Predictions of a model fitted to DFT for materials that may not exist

At the ML-r2SCAN with HSE06 band edges level, ScH2 on Ge(110) (remark: this method failed a lab check) shows an n-SBH of 0.51 eV. According to ML-r2SCAN with HSE06 band edges, WIr/InP (110) (remark: this method failed a lab check) has an n-SBH of 0.30 eV. According to ML-r2SCAN with HSE06 band edges, PtAl2/H-terminated diamond (110) (remark: this method failed a lab check) has an n-SBH of 4.90 eV. At the ML-r2SCAN with HSE06 band edges level, MnSb/AlAs (001) (remark: this method failed a lab check) shows an n-SBH of 0.89 eV.